Predictions of a model fitted to DFT (not simulated directly):

We ran ML-r²SCAN+rVV10 on amorphous Hf45Ni35Ba13Si7 oxide (remark: a learned potential made the glass) and found that its formation energy relative to the pure elements is -3.1 eV per atom.